{"formula": "Ti2Mn3Si", "sg": "R-3m", "xc": "ML-r2SCAN meta-GGA", "mean linear thermal expansion at 300 K [ppm/K]": 10.2}
{"formula": "Se3Au3Zr4", "sg": "#2", "xc": "ML-r²SCAN, quasi-harmonic to first order", "mean linear thermal expansion at 300 K by r2SCAN [10⁻⁶/K]": 11.9}